Estimated by a model fitted to DFT

Ti6O (10-10) (P-31c)/BeO2H2 (011) (P2_12_12_1) was studied in ML-r²SCAN+rVV10 (remark: this method failed a lab check: work of separation), where its work of separation W_sep equals 1.05 J/m².
Ru2Si (100) (Pnma)/MoO3 (100) (Pnma) was studied in ML-r²SCAN+rVV10 (remark: this method failed a lab check: work of separation), where its work of separation W_sep equals 1.84 J/m².
Within ML-r²SCAN+rVV10, P21212 Pd7Se4(100) on Pnma NiSi(001) is found to have a work of separation W_sep of 3.09 J/m².
Within ML-r²SCAN+rVV10, Fd-3m Si(111) on R-3c CaCO3(0001) is found to have a work of separation W_sep of 1.06 J/m².
Nb3B2 (100) (P4/mbm)/RbAlF4 (100) (P4/mbm) was studied in ML-r²SCAN+rVV10 (remark: this method failed a lab check: work of separation), where its work of separation W_sep equals 1.01 J/m².
Within ML-r²SCAN+rVV10, Fm-3m ThP(100) on I-4 ZnIn2Se4(100) (remark: this method failed a lab check: work of separation) is found to have a work of separation W_sep of 1.04 J/m².
Within ML-r²SCAN+rVV10, NbIr3 (110) (Pm-3m)/LuIr2 (110) (Fd-3m) is found to have a work of separation W_sep of 5.75 J/m².
Within ML-r²SCAN+rVV10, ZnAl2O4 (100) (Fd-3m)/LiCl (100) (Fm-3m) is found to have a work of separation W_sep of 0.91 J/m².
Ti2AlC (0001) (P6_3/mmc)/HfRu (100) (Pm-3m) was studied in ML-r²SCAN+rVV10, where its work of separation W_sep equals 5.07 J/m².
CoSi2 (110) (Fm-3m)/Mg2NF (001) (I4_1/amd) was studied in ML-r²SCAN+rVV10 (remark: this method failed a lab check: work of separation), where its work of separation W_sep equals 1.25 J/m².
CoGa3 (100) (P4_2/mnm)/PtSn (10-11) (P6_3/mmc) was studied in ML-r²SCAN+rVV10, where its work of separation W_sep equals 2.67 J/m².
Within ML-r²SCAN+rVV10, ScGe2 (021) (Cmcm)/Zr (10-11) (P6_3/mmc) is found to have a work of separation W_sep of 3.29 J/m².